Q: What does ML-DFT-r2SCAN give for Sr2MnRh4Sn3 (space group No. 115)?
A: The shear modulus is 32.4 GPa.

Q: What does ML-DFT-r2SCAN give for amorphous Fe0.51B0.39Mg0.1 (remark: a learned potential made the glass; the modulus is about 15% above a fully relaxed glass's)?
A: The Young's modulus is 188 GPa.

Q: What does ML-r2SCAN with HSE06 band edges give for a gallium-for-copper substitution (Ga_Cu) in Cu2B2SeS3 (space group No. 5) (under the most favorable growth conditions for the defect) (remark: further charges may be stable)?
A: The formation energy with Fermi level in mid gap is 3.04 eV.

Task: estimate the ML-DFT-r2SCAN result for Ta2Co5GaB2 (space group No. 127).
Answer: estimated band gap 0.00 eV

Task: estimate the ML model of a learned potential result for amorphous Si76Sc24 oxynitride with 32% N.
Answer: density 2.84 g/cm³

Q: What does ML-DFT-r2SCAN give for B3YO6 (space group No. 98) (remark: without LO-TO splitting)?
A: The top optical phonon is 1440 cm-1.

Task: estimate the ML-r2SCAN+rVV10 result for Mg12H9Cl4N2O2 (space group P-1).
Answer: mean electron mass 0.72 m_e

Task: estimate the ML-r2SCAN on a learned potential's paths result for hafnium vacancy migration in Hf (hafnium) (space group No. 194) (path: the easiest).
Answer: migration barrier 0.79 eV

Q: What does an ML model of the study of a defect (r2SCAN, against HSE06's band edges, with one trapped carrier's self-interaction removed) give for Si on Al's site in InAl3N4 (space group Amm2) (remark: further charges may be stable)?
A: The defect's formation energy in mid-gap, under the growth that favours it is -0.42 eV.

Q: What does ML-DFT-HSE06 give for TeI14O24 (space group No. 1)?
A: The estimated band gap is 2.44 eV.

Task: estimate the ML-r2SCAN+rVV10 result for Ta3Co7 (space group No. 44).
Answer: shear modulus 94 GPa

Q: What does ML-DFT-r2SCAN give for a neutral boron monovacancy (V_B) in LaNi2B2C (lanthanum nickel borocarbide) (space group No. 139) (B-rich limit)?
A: The defect formation energy is 2.24 eV.